| Crystal | Theory | Remark | Result |
|---|---|---|---|
| SrSnO3/PbHf0.25Ge0.75O3 on AgNbO3(001) | an ML model of a dielectric-dependent hybrid+SOC | this method failed a lab check | electron barrier from SrSnO3 into PbHf0.25Ge0.75O3 -0.08 eV |
| SrSn0.25Ti0.75O3/PbZr0.75Sn0.25O3 heterojunction, coherently strained to (001)-oriented KTaO3 | an ML model of a dielectric-dependent hybrid+SOC | this method failed a lab check | electron barrier from SrSn0.25Ti0.75O3 into PbZr0.75Sn0.25O3 0.15 eV |
| LaLuO3/LaScO3 on KNbO3(001) | an ML model of a dielectric-dependent hybrid+SOC | this method failed a lab check | electron barrier from LaLuO3 into LaScO3 -0.78 eV |
| β-Al0.5In0.25Ga1.25O3/β-Al1.25In0.25Ga0.5O3 on β-AlIn0.25Ga0.75O3(010) | an ML model of a dielectric-dependent hybrid+SOC | this method failed a lab check | electron barrier from β-Al0.5In0.25Ga1.25O3 into β-Al1.25In0.25Ga0.5O3 0.53 eV |
| La0.5Bi0.5Al0.5Sc0.5O3/BiAlO3 heterojunction, coherently strained to (001)-oriented KNbO3 | an ML model of a dielectric-dependent hybrid+SOC | this method failed a lab check | electron barrier from La0.5Bi0.5Al0.5Sc0.5O3 into BiAlO3 -1.17 eV |
| LaAl0.75Sc0.25O3/LaAl0.5Ga0.5O3 on KTa0.5Sb0.5O3(001) | an ML model of a dielectric-dependent hybrid+SOC | this method failed a lab check | electron barrier from LaAl0.75Sc0.25O3 into LaAl0.5Ga0.5O3 -0.43 eV |
| β-AlIn0.25Ga0.75O3/β-(In0.125Ga0.875)2O3 heterojunction, coherently strained to (001)-oriented β-AlIn0.25Ga0.75O3 | an ML model of a dielectric-dependent hybrid+SOC | this method failed a lab check | electron barrier from β-AlIn0.25Ga0.75O3 into β-In0.25Ga1.75O3 -0.71 eV |
| Ba0.5Sr0.5ZrO3/SrHfO3 heterojunction, coherently strained to (001)-oriented SrTiO3 | an ML model of a dielectric-dependent hybrid+SOC | this method failed a lab check | electron barrier from Ba0.5Sr0.5ZrO3 into SrHfO3 0.81 eV |
| PbTiO3/AgTa0.25Nb0.75O3 on BiScO3(001) | an ML model of a dielectric-dependent hybrid+SOC | this method failed a lab check | electron barrier from PbTiO3 into AgTa0.25Nb0.75O3 -0.31 eV |
| SrTiO3/BiInO3 on BaZr0.75Ti0.25O3(001) | an ML model of a dielectric-dependent hybrid+SOC | this method failed a lab check | electron barrier from SrTiO3 into BiInO3 0.64 eV |
| β-(Al0.375Ga0.625)2O3/β-Al1.25In0.5Ga0.25O3 heterojunction, coherently strained to (001)-oriented β-Al1.25Ga0.75O3 | an ML model of a dielectric-dependent hybrid+SOC | this method failed a lab check | electron barrier from β-Al0.75Ga1.25O3 into β-Al1.25In0.5Ga0.25O3 -0.35 eV |
| β-Al0.75In0.25GaO3/β-Al0.75Ga1.25O3 on β-Al0.75Ga1.25O3(−201) | an ML model of a dielectric-dependent hybrid+SOC | this method failed a lab check | electron barrier from β-Al0.75In0.25GaO3 into β-Al0.75Ga1.25O3 0.11 eV |
| Ba0.5Sr0.5Hf0.5Ti0.5O3/Y0.5Bi0.5ScO3 heterojunction, coherently strained to (001)-oriented Ba0.5Sr0.5HfO3 | an ML model of a dielectric-dependent hybrid+SOC | this method failed a lab check | electron barrier from Ba0.5Sr0.5Hf0.5Ti0.5O3 into Y0.5Bi0.5ScO3 0.60 eV |
| β-Ga2O3/β-(Al0.125Ga0.875)2O3 heterojunction, coherently strained to (010)-oriented β-In0.25Ga1.75O3 | an ML model of a dielectric-dependent hybrid+SOC | this method failed a lab check | electron barrier from β-Ga2O3 into β-Al0.25Ga1.75O3 0.22 eV |
| β-(In0.125Ga0.875)2O3/β-Al0.25In0.25Ga1.5O3 heterojunction, coherently strained to (−201)-oriented β-Al0.5Ga1.5O3 | an ML model of a dielectric-dependent hybrid+SOC | this method failed a lab check | electron barrier from β-In0.25Ga1.75O3 into β-Al0.25In0.25Ga1.5O3 0.16 eV |
| Ca0.5Pb0.5Zr0.25Hf0.75O3/LaScO3 heterojunction, coherently strained to (001)-oriented SrZrO3 | an ML model of a dielectric-dependent hybrid+SOC | this method failed a lab check | electron barrier from Ca0.5Pb0.5Zr0.25Hf0.75O3 into LaScO3 0.71 eV |
| PbTiO3/KTa0.25Nb0.75O3 heterojunction, coherently strained to (001)-oriented SrTiO3 | an ML model of a dielectric-dependent hybrid+SOC | this method failed a lab check | electron barrier from PbTiO3 into KTa0.25Nb0.75O3 -0.47 eV |
| K0.5Ag0.5NbO3/CaSnO3 heterojunction, coherently strained to (001)-oriented SrTiO3 | an ML model of a dielectric-dependent hybrid+SOC | this method failed a lab check | electron barrier from K0.5Ag0.5NbO3 into CaSnO3 1.38 eV |
| KTaO3/Sr0.5Pb0.5Sn0.25Ti0.75O3 heterojunction, coherently strained to (001)-oriented SrTiO3 | an ML model of a dielectric-dependent hybrid+SOC | this method failed a lab check | electron barrier from KTaO3 into Sr0.5Pb0.5Sn0.25Ti0.75O3 0.05 eV |
| Na0.5Ag0.5TaO3/KTa0.5Sb0.5O3 heterojunction, coherently strained to (001)-oriented Ba0.5Sr0.5TiO3 | an ML model of a dielectric-dependent hybrid+SOC | this method failed a lab check | electron barrier from Na0.5Ag0.5TaO3 into KTa0.5Sb0.5O3 0.73 eV |
| KTaO3/Ba0.5Pb0.5Zr0.5Ge0.5O3 heterojunction, coherently strained to (001)-oriented LaScO3 | an ML model of a dielectric-dependent hybrid+SOC | this method failed a lab check | electron barrier from KTaO3 into Ba0.5Pb0.5Zr0.5Ge0.5O3 1.28 eV |
| BaTiO3/K0.5Na0.5NbO3 heterojunction, coherently strained to (001)-oriented LaGaO3 | an ML model of a dielectric-dependent hybrid+SOC | this method failed a lab check | electron barrier from BaTiO3 into K0.5Na0.5NbO3 -0.43 eV |
| β-(Al0.625Ga0.375)2O3/β-Al1.5In0.25Ga0.25O3 heterojunction, coherently strained to (010)-oriented β-Al0.5In0.25Ga1.25O3 | an ML model of a dielectric-dependent hybrid+SOC | this method failed a lab check | electron barrier from β-Al1.25Ga0.75O3 into β-Al1.5In0.25Ga0.25O3 -0.31 eV |
| K0.5Na0.5TaO3/KTa0.75Nb0.25O3 heterojunction, coherently strained to (001)-oriented KTaO3 | an ML model of a dielectric-dependent hybrid+SOC | this method failed a lab check | electron barrier from K0.5Na0.5TaO3 into KTa0.75Nb0.25O3 -0.36 eV |